Note: every value here is a machine-learned estimate of the named method's result; none was calculated or measured. Some random noise has been added.

The ML-predicted r2SCAN interfacial dopant segregation energy for an extra B atom between lattice sites at the junction of Sn and Ge(111) (remark: an idealized interface) is -2.0 eV.
Result for a single Be atom replacing Si where VN meets Si(001) (remark: an idealized interface), ML-predicted r2SCAN level, segregation energy (negative when the best interface site is more stable than a site inside the semiconductor): about -2.2 eV.
Result for a single Pt interstitial at the Ge(111) face beneath a layer of Yb (remark: an idealized interface), ML-predicted r2SCAN level, interfacial dopant segregation energy: -2.94 eV.
The ML-predicted r2SCAN result for the minimum segregation energy (interface minus semiconductor interior, at the most favourable site) of one Li atom in an interstitial position at the La5Si3 (relaxed from COD 1531377)/Si(001) interface (remark: an idealized interface) is about -0.4 eV.
ML-predicted r2SCAN predicts the segregation energy per dopant atom for C on a host lattice site at the Si(001) face beneath a layer of amorphous Ga0.7La0.3O1.5 (remark: an idealized interface; a learned potential made the glass) to be about -1.02 eV.
Using ML-predicted r2SCAN, we find that the segregation energy per dopant atom for the Lu (hcp)/Si(001) interface with an extra Zn atom between lattice sites (remark: an idealized interface) is -2.8 eV.
The ML-predicted r2SCAN result for the solute segregation energy (energy with the dopant at its preferred interface site less that with it in the semiconductor) of substitutional Sn at the ScGe/Si(110) interface (remark: an idealized interface) is -0.4 eV.
With ML-predicted r2SCAN, the energy of segregation (dopant at the optimal interface site minus dopant in the semiconductor) for the S-on-Si substitution at the junction of amorphous Si0.6Ca0.4O1.16N0.29 and SiGe(001) (remark: an idealized interface; a learned potential made the glass) is -1.0 eV.
Question: For In on a host lattice site at the interface of Si3Ge(001) with an overlayer of amorphous Al0.5Ca0.5O0.91N0.23 (remark: an idealized interface; a learned potential made the glass), what is the interfacial segregation energy in ML-predicted r2SCAN? Answer: about -0.23 eV.
The bulk-to-interface segregation energy that ML-predicted r2SCAN assigns to Lu3Si5 (AlB2 type with ordered vacancies) on Ge(111) with the Be_Ge substitutional defect at the interface (remark: an idealized interface) is -1.43 eV.
For the Al/Si(111) heterointerface hosting the Zn interstitial (remark: an idealized interface), the interfacial segregation energy expected from ML-predicted r2SCAN is -2.3 eV.
As for Be on a host lattice site at the YGa6/Si(001) interface (remark: an idealized interface), the best-site segregation energy (interface minus semiconductor interior) with ML-predicted r2SCAN comes out at about -2.2 eV.
For the Be-on-Ge substitution at the amorphous TiO2/Ge(001) interface (remark: an idealized interface; a learned potential made the glass), we find the ML-predicted r2SCAN interface segregation energy (lowest-energy interface site minus semiconductor bulk site) to be -1.91 eV.
Our ML-predicted r2SCAN estimate of the interfacial segregation energy for a single Na interstitial at the buried interface of Ta3Sn-covered Si(111) (remark: an idealized interface) is about -1.10 eV.
The ML-predicted r2SCAN functional places the interface segregation energy (lowest-energy interface site minus semiconductor bulk site) for interstitial Cl in the interfacial region of La (fcc)/Ge(111) (remark: an idealized interface) at -5.4 eV.
In ML-predicted r2SCAN, the interface segregation energy associated with an interface between Yb and Si(111) containing substitutional Sn on the Si site (remark: an idealized interface) is -0.3 eV.
